# A fitted model's guesses (not simulated directly)

cubic InAl3P4 (#215) was studied in ML-DFT (r2SCAN), where its mean linear CTE at 300 K equals 3.9 10⁻⁶/K.
cubic Zr2Ti2MoN3 (#221) was studied in ML-DFT (r2SCAN), where its incompressibility equals 240 GPa.
Within ML-DFT (r2SCAN), amorphous Hf48Si48Cu4 oxynitride with 43% N (remark: a learned potential made the glass) is found to have a static dielectric constant of 13.8.
Within ML-DFT (r2SCAN), HgC4N2H14Br4 (P21/c) is found to have a formation energy from the elements of -0.36 eV/atom.
Within ML-r2SCAN+rVV10, PaAs(100) on a SiGe(110) substrate (remark: this method failed a lab check) is found to have a work of separation of 1.81 J/m².
Within ML-DFT (r2SCAN), an isolated Mo solute atom in cubic Al (aluminum) (#225) is found to have a solution enthalpy referenced to the pure solute element of -0.88 eV.
monoclinic Zr3Zn5Sn3Bi6O26 (#14) was studied in ML-DFT (r2SCAN), where its m_e* equals 0.79 mₑ.
Within ML-DFT (r2SCAN), the (100) surface of Rh3Ni4Si4 (Immm) is found to have a work function φ of 4.77 eV.
cubic Hf6TiN8 (#225) was studied in ML-DFT (r2SCAN), where its formation energy from the elements equals -1.90 eV/atom.
Sn(100) on MgCO3(10−14) (calcite structure) was studied in ML-r2SCAN+rVV10 (remark: this method failed a lab check), where its work of separation equals 0.33 J/m².
Within ML-DFT (r2SCAN), trigonal SrCa2P2 (#164) is found to have an incompressibility of 43.5 GPa.
Within ML-DFT (r2SCAN), a (113) slab of tetragonal SrPbCl2F2 (#99) is found to have a specific surface energy of 0.41 J/m².
Within ML-r2SCAN with HSE06's shift, amorphous BaO–Al2O3 (78.8 mol% BaO, 21.2 mol% Al2O3) (remark: a learned potential made the glass; this method failed a lab check) is found to have a predicted band gap energy by the Tauc method of 4.40 eV.
TiPdGe on In2AsP(001) was studied in ML-r2SCAN with HSE06 band edges (remark: this method failed a lab check), where its Schottky barrier height for electrons equals -0.06 eV.
The (114) surface of Ac3Ag4Ge4 (Immm) was studied in ML-DFT (r2SCAN), where its work function φ equals 3.57 eV.
Within ML-r2SCAN+rVV10, Ni3Sn4(001) on a CuGaS2(101) substrate (remark: this method failed a lab check) is found to have a work of separation of 1.07 J/m².